Estimated by a model fitted to DFT

crystal; functional; remark; result
Os(0001) on Ta3N5(011) (pseudobrookite structure); estimated r2SCAN+rVV10; this method failed its lab check; separation work 2 J/m^2
SiO2(100) (I-42d)/TmNiSb(110) (F-43m) interface; estimated r2SCAN+rVV10; -; ideal work of separation (W_sep) 2.1 J/m^2
Pt(111) on Si-ended CoSi(111) (FeSi structure); estimated r2SCAN+rVV10; this method has passed no lab check, and failed one on pairs that react; separation work 4 J/m^2
HfIr3(110) (Pm-3m)/Ca3SnO(110) (Pm-3m) interface; estimated r2SCAN+rVV10; this method failed a lab check: work of separation; ideal work of separation (W_sep) 2.6 J/m^2
BaWO4(101) (I4_1/a)/MgAl2C2(0001) (P-3m1) interface; estimated r2SCAN+rVV10; -; ideal work of separation (W_sep) 0.7 J/m^2
Pm-3n Mo3Ga(110) on Pm-3m ScPt(110); estimated r2SCAN+rVV10; -; ideal work of separation (W_sep) 3.3 J/m^2
ZnSnAs2(110) (I-42d)/Li2Se(110) (Fm-3m) interface; estimated r2SCAN+rVV10; -; ideal work of separation (W_sep) 1 J/m^2
P2O5(100) (Pnma)/Al2TiO5(010) (Cmcm) interface; estimated r2SCAN+rVV10; -; ideal work of separation (W_sep) 0.3 J/m^2
CoB(210) (Pnma)/BaZnOS(010) (Cmcm) interface; estimated r2SCAN+rVV10; this method failed a lab check: work of separation; ideal work of separation (W_sep) 0.9 J/m^2
CuScO2(10-10) (P6_3/mmc)/Ho2O2Se(0001) (P-3m1) interface; estimated r2SCAN+rVV10; -; ideal work of separation (W_sep) 1.2 J/m^2
SrO2(001) (I4/mmm)/CaHCl(001) (P4/nmm) interface; estimated r2SCAN+rVV10; -; ideal work of separation (W_sep) 0.2 J/m^2
MoN(10-10) (P6_3mc)/NiSi2(110) (Fm-3m) interface; estimated r2SCAN+rVV10; -; ideal work of separation (W_sep) 2.9 J/m^2
TiRu(100) (Pm-3m)/CaF2(110) (Fm-3m) interface; estimated r2SCAN+rVV10; this method failed a lab check: work of separation; ideal work of separation (W_sep) 0.9 J/m^2
Ti6O(0001) (P-31c)/Sc2C(10-10) (P-3m1) interface; estimated r2SCAN+rVV10; -; ideal work of separation (W_sep) 2.7 J/m^2
TiTe2(0001) (P-3m1)/RuAl2(111) (Fddd) interface; estimated r2SCAN+rVV10; this method failed a lab check: work of separation; ideal work of separation (W_sep) 0.9 J/m^2
ZnAl2S4(110) (Fd-3m)/Li2S(110) (Fm-3m) interface; estimated r2SCAN+rVV10; -; ideal work of separation (W_sep) 0.6 J/m^2
Pr(0001) (P6_3/mmc)/Nb2O5(100) (C2/c) interface; estimated r2SCAN+rVV10; this method failed a lab check: work of separation; ideal work of separation (W_sep) 2.3 J/m^2
FeNi3(100) (Pm-3m)/ThN(100) (Fm-3m) interface; estimated r2SCAN+rVV10; -; ideal work of separation (W_sep) 3 J/m^2
MnIr(101) (P4/mmm)/PtTe(0001) (R-3m) interface; estimated r2SCAN+rVV10; -; ideal work of separation (W_sep) 1.7 J/m^2
TiRe(100) (Pm-3m)/PtS(001) (P4_2/mmc) interface; estimated r2SCAN+rVV10; this method failed a lab check: work of separation; ideal work of separation (W_sep) 4.1 J/m^2
CoAl(100) (Pm-3m)/V3B2(201) (P4/mbm) interface; estimated r2SCAN+rVV10; -; ideal work of separation (W_sep) 5.8 J/m^2
TaAs(101) (I4_1md)/V3Ge(111) (Pm-3n) interface; estimated r2SCAN+rVV10; -; ideal work of separation (W_sep) 3.9 J/m^2
Cmcm BaPd(010) on Cmcm ZrSi2(021); estimated r2SCAN+rVV10; -; ideal work of separation (W_sep) 1.4 J/m^2
NiGe(001) (Pnma)/CaSnF6(01-12) (R-3) interface; estimated r2SCAN+rVV10; this method failed a lab check: work of separation; ideal work of separation (W_sep) 0.4 J/m^2